| Formula | Method | n-SBH [eV] |
|---|---|---|
| BiOCl (001)/Pd (111) interface | ML-r2SCAN+rVV10 with HSE06 band edges | 0.20 |
| CuAlO2 (01−12)/Cu3Au (111) interface | ML-r2SCAN+rVV10 with HSE06 band edges | 1.75 |
| MgWO4 (−111)/TiAl (101) interface | ML-r2SCAN+rVV10 with HSE06 band edges | 0.61 |
| AlPO4 (10−12)/CuPd (110) interface | ML-r2SCAN+rVV10 with HSE06 band edges | 3.23 |
| BaO-terminated BaSnO3 (001)/In (101) interface | ML-r2SCAN+rVV10 with HSE06 band edges | -0.46 |
| diamond-type C (110)/Fe (110) interface | ML-r2SCAN+rVV10 with HSE06 band edges | 4.03 |
| quartz-type GeO2 (0001)/Pd (001) interface | ML-r2SCAN+rVV10 with HSE06 band edges | 0.57 |
| Li3PO4 (110)/Ir (001) interface | ML-r2SCAN+rVV10 with HSE06 band edges | 4.92 |
| NaTaO3 (001)/Ag (001) interface | ML-r2SCAN+rVV10 with HSE06 band edges | 0.21 |
| CaO (110)/NiAl (110) interface | ML-r2SCAN+rVV10 with HSE06 band edges | 1.76 |
| Cu(001) on Si-ended La2SiO5(010) (X1 oxyorthosilicate structure) | ML-r2SCAN+rVV10 with HSE06 band edges | 2.15 |
| Co(0001) on Si2N2O(010) (sinoite structure) | ML-r2SCAN+rVV10 with HSE06 band edges | 4.12 |